| compound | space group | case | functional | remark | result |
|---|---|---|---|---|---|
| BiK₃N₄ | P2/c | - | ML-HSE06 | - | electronic contribution to the dielectric constant 4.27 |
| Sr4SeS3 | R-3m | - | ML-r2SCAN | - | compression modulus 50.3 GPa |
| Xe | P6₃/mmc | xenon interstitial migration, path: the easiest | ML-HSE06 on a learned potential's paths | - | migration barrier 0.05 eV |
| MgNaPO₄ | Pnma | - | ML-r2SCAN | - | electronic contribution to the dielectric constant 2.48 |
| Sr₁₅Zr₁₆O₄₈Te | P1 | (011)-oriented surface | ML-r2SCAN | - | surface energy γ 1.18 J m-2 |
| W₃SiN₅ | P-62m | (30-31)-oriented surface | ML-r2SCAN | - | WF 4.59 eV |
| Sr3ZrO5 | Immm | - | ML-r2SCAN | without LO-TO splitting | ω_max(Γ) 671 cm⁻¹ |
| ML WSSe (Se side down) supported on Ir(100) | - | - | ML-r2SCAN+rVV10 | - | unrelaxed work of adhesion 1.41 J m-2 |
| a-Si-Y-O-N (cation ratio Si:Y = 77:23, N/(N+O) = 0.3) | - | - | ML-r2SCAN | a learned potential made the glass | ΔE_form -2.48 eV/atom |
| Ga₂NiLa₂ | C2/m | - | ML-r2SCAN | - | ħω_p 2.50 eV |
| monolayer SnS2 on HfSiS | - | - | ML-r2SCAN+rVV10 | - | unrelaxed work of adhesion 0.24 J m-2 |
| LiC₅H₃O₄N₂·H₂O | P1 | (101)-oriented surface | ML-r2SCAN+rVV10 | - | surface energy γ 0.27 J m-2 |